Estimated by a model fitted to DFT

wurtzite GaN, selenium–vacancy pair moving on the nitrogen sublattice, charge state +2 | ML-predicted DFT (r2SCAN) | migration barrier 4.26 eV